# Machine-learning estimates for real and hypothetical materials

FeAlSi4O11 in P1, triclinic by ML-r2SCANh -> cell volume per atom 14 Å3/atom
SnGaNpBr6 in P-31c by ML-r2SCAN+U -> magnetisation μ0M 0.14 T
LiGaGe in F-43m, cubic, Li-on-Ga antisite defect (Li_Ga) by ML-r2SCAN with HSE06 band edges (remark: further charges may be stable) -> E_CBM - E(0/-1) 0.5 eV
C15H12O2 in P21 by ML-r2SCAN+rVV10 -> cohesive energy of the solid 5.3 eV per atom
AlGa2PtAu4 in Pmm2 by ML-DFT (r2SCAN) -> optical absorption per unit volume of a small spherical particle in water between 400 and 700 nm 15 μm²/μm³
Si(110) (Fd-3m) with a SrMg(100) (Pm-3m) overlayer, lattice match 3 by ML-r2SCAN+rVV10 -> minimum interfacial distance 2.7 angstrom
Sc4Sn2TeS in P4/mmm, tetragonal by ML-DFT (r2SCAN) -> reflectivity at 650 nm 45 %
Cs2RbNb3P4O16 in P3, trigonal by ML-r2SCAN + SOC -> linear spin-splitting coefficient of the conduction band 0.090 eV Å